Estimates, from a fitted model

Columns: ML-estimated band gap [electron volts]; ML-estimated volume per atom [Å³]; ML-estimated shear modulus μ [GPa]; ML-estimated enthalpy of formation ΔH_f [eV/atom]
K₃SmSb₂Se₈: 1.59 31.3 10 -1.0
Nd₀.₅Y₃.₅Al₂O₉: 6.13 13.56 72 -3.8
Sr2AgEuO4: 2.72 16.23 42 -2.7
SnRb₂NiSe₄: 1.05 30.3 10 -0.8
In₂MgTe₄: 1.56 34.4 13 -0.59
As₀.₁Ga₀.₀₆In₀.₉P₀.₉₄: 1.34 25.2 34 -0.35
SnAlKS₄: 2.92 27.0 11 -1.1
SrAl₂N₄: 3.73 13.07 68 -1.2
rhombohedral Co₂S₃ (R3̄c, rhombohedral): 0.47 14.64 63 -0.52
ordered ZnGe₀.₅Sn₀.₅As₂: 0.86 23.8 37 -0.23
Cu1.69Ag0.31ZnSnSe4: 0.99 23.4 24 -0.48
CsRb(AsSe4)2: 1.89 31.4 7.8 -0.50
MoNa₃Se₄F: 2.22 24.4 10 -1.2
NiHo₂SrO₅: 2.56 12.93 77 -3.1
Sn₀.₂₉Ge₀.₇₁Se: 1.00 24.3 17 -0.34
Zn₀.₉₆Al₀.₀₄Se: 2.71 22.7 28 -0.9
trigonal Zr₀.₉₂₇Si₀.₁₀₃Se₂ (P3̄m1, trigonal): 1.04 24.9 22 -1.4
Sr5Tl6CdTe9: 1.38 34.0 15 -1.0
V₂Se₂S₉: 1.10 22.1 11 -0.44
trigonal P₁.₂₅V₀.₇₅PtO₆ (P3̄1m, trigonal): 1.90 13.04 29 -1.9
hexagonal Ca₃CeP₃ (P6₃/mmc, hexagonal): 1.01 24.9 34 -1.4
ClAsTeSe₂: 1.49 27.2 11 -0.23
SnS₀.₆Se₀.₄: 0.99 25.3 21 -0.50
Ge₀.₂₄Pb₀.₇₆Se: 0.34 27.7 22 -0.44